A fitted model's guesses for known or invented materials (not first-principles results).

Formula & Space group & System & Theory & γ_surf [J/m^2] \\
\hline
Ba5O2(AsO3)(AsO4) & P1, #1 & (010) surface & ML-r2SCAN meta-GGA & 0.52 \\